Surrogate-model predictions

Task: estimate the estimated r2SCAN+rVV10 result for I4/mcm Ni2B(101) on R32 Ni3S2(10-11).
Answer: work of separation W_sep 2.8 J/m²

Q: What does estimated r2SCAN+rVV10 give for a V2C(010)/Cu6Sn5(110) junction?
A: The work of separation W_sep is 3.2 J/m².

Q: What does estimated r2SCAN+rVV10 give for Co(0001)/HfSi2(101) (remark: this method has passed no lab check, and failed one on pairs that react)?
A: The work of separation W_sep is 3.82 J/m².

Q: What does estimated r2SCAN+rVV10 give for Li(110)/MoB(110) (remark: this method has passed no lab check, and failed one on pairs that react)?
A: The work of separation W_sep is 2.44 J/m².

Q: What does estimated r2SCAN+rVV10 give for Pm-3m YbIn(110) on C2/m Ni3Sn4(100)?
A: The work of separation W_sep is 2.53 J/m².

Task: estimate the estimated r2SCAN+rVV10 result for P42/nmc ZrO2(100) on Pnma YAlO3(100).
Answer: work of separation W_sep 2.38 J/m²

Q: What does estimated r2SCAN+rVV10 give for a LaS(100)/Co2MnGe(110) junction?
A: The work of separation W_sep is 1.98 J/m².

Q: What does estimated r2SCAN+rVV10 give for a NbB2(10-11)/SrSn(010) junction?
A: The work of separation W_sep is 1.23 J/m².